Task: estimate the ML-DFT-r2SCAN result for CaGe on Ga2AsP(001).
Answer: areal energy density of the interface -0.22 J/m^2

Task: estimate the ML-DFT-r2SCAN result for the Sn_Ta–Ta_Sn double antisite in Al1 Nb5 Sn1 Ta1 (Pmm2, No. 25) (charge: 0).
Answer: antisite pair formation energy (nearby sites) -0.07 eV

Task: estimate the ML-r2SCAN+rVV10 result for the NaMgF$_{3}$ (010) [Pnma]/CdCN$_{2}$ (01$\bar{1}$2) [R$\bar{3}$m] interface (remark: this method failed a lab check).
Answer: interface separation energy 0.69 J/m^2

Task: estimate the ML-r2SCAN+rVV10 result for B1 K3 Po3 (C2/c, No. 15).
Answer: shear modulus 6.6 GPa

Task: estimate the ML-r2SCAN+rVV10 result for Al9 Se1 Si2 Te12 (I4mm, No. 107).
Answer: formation energy from the elements -0.42 eV/atom

Task: estimate the ML-DFT-r2SCAN result for Ga1 P1 Sr1 (001) (Pnma, No. 62).
Answer: work function φ 3.31 eV

Task: estimate the ML-r2SCAN+rVV10 result for the NbP (001) [I4$_{1}$md]/LiGa (111) [Fd$\bar{3}$m] interface (remark: this method failed a lab check).
Answer: interface separation energy 2.48 J/m^2

Task: estimate the ML-r2SCAN+rVV10 result for C$_{2}$H$_{2}$ClN$_{3}$ (P4/mmm, No. 123).
Answer: hole effective mass m$_{p}$* 3.8 m₀

Q: What does ML-r2SCAN+rVV10 on a learned potential's paths give for As$_{\mathrm{i}}$ diffusion in As1 Ca1 Mg2 P1 (P3m1, No. 156) (ion charge: 3, path: the easiest)?
A: The activation energy for migration is 1.00 eV.

Task: estimate the ML-r2SCAN, quasi-harmonic to first order result for Ac1 C2 (I4/mmm, No. 139).
Answer: r²SCAN orientation-averaged coefficient of linear thermal expansion at 300 K 9.5 ×10⁻⁶ K⁻¹

Task: estimate the ML-r2SCAN+D3 result for Ga$_{0.09}$S$_{0.91}$ glass (remark: a learned potential made the glass).
Answer: predicted gap without tail states 1.99 eV

Q: What does ML-r2SCAN+rVV10 with HSE06 band edges give for Ce(001) on YF3(010) (β-YF3 structure)?
A: The n-type Schottky barrier height is 2.53 eV.

Task: estimate the ML-DFT-r2SCAN result for Fe1 Sb2 Sr1 (010) (Cmcm, No. 63).
Answer: work function φ 4.44 eV

Task: estimate the ML-DFT-r2SCAN result for a neutral copper vacancy (V$_{\mathrm{Cu}}$) in Cu1 Se2 Y1 (P6$_{3}$/mmc, No. 194) (Cu-rich conditions).
Answer: formation enthalpy 0.16 eV

Task: estimate the ML-DFT-r2SCAN result for Pb1 Se3 (201) (P$\bar{4}$2$_{1}$m, No. 113) (from the bulk band edges).
Answer: VBM depth below vacuum 5.12 eV

Q: What does ML-DFT-r2SCAN give for Ba4 H14 Zn3 (P$\bar{6}$2m, No. 189)?
A: The ε$_{∞}$ is 3.98.

Task: estimate the ML model of the study of adsorption in HSE06 (starting from r2SCAN's structures) result for O9 P3 Rb1 Zn1 (0001) (R32, No. 155).
Answer: HSE06-calculated carbon adsorption energy ΔE_C 4.80 eV

Task: estimate the ML-r2SCAN+rVV10 with HSE06 band edges result for PrCd (110) [Pm$\bar{3}$m]/Sb$_{2}$TeSe$_{2}$ (0001) [R3m] (remark: this method failed a lab check; 4f levels left out).
Answer: n-type Schottky barrier height -0.16 eV

Task: estimate the ML-r2SCAN+rVV10 result for As1 Cd1 K4 Sb1 (11$\bar{2}$0) (R3m, No. 160).
Answer: surface energy γ 0.29 J/m^2

Q: What does ML-r2SCANh give for Ag2AsOF5 (Amm2)?
A: The ε$_{∞}$ is 2.42.

Task: estimate the ML-r2SCAN+rVV10 with HSE06 band edges result for the Sb$_{2}$Te$_{3}$ (0001) [R$\bar{3}$m]/MgBe$_{2}$N$_{2}$ (0001) [P$\bar{3}$m1] heterojunction.
Answer: valence band offset E$_{v}$(Sb$_{2}$Te$_{3}$) − E$_{v}$(MgBe$_{2}$N$_{2}$) 0.64 eV

Task: estimate the ML-DFT-HSE06 result for Bi1 Cd1 O5 Sr2 (Cmc2$_{1}$, No. 36).
Answer: predicted E$_{g}$ 0.00 eV

Q: What does ML-r2SCAN+rVV10 with HSE06 band edges give for the MgWO$_{4}$ (110) [P2/c]/GdNbO$_{4}$ (22$\bar{1}$) [C2/c] heterojunction (remark: 4f levels left out)?
A: The valence band offset E$_{v}$(MgWO$_{4}$) − E$_{v}$(GdNbO$_{4}$) is -0.37 eV.

Task: estimate the ML-PBEsol with spin–orbit coupling result for As2 Bi3 Cd1 Cu1 Th5 (R3, No. 146).
Answer: ρ(300 K) 79 micro-ohm cm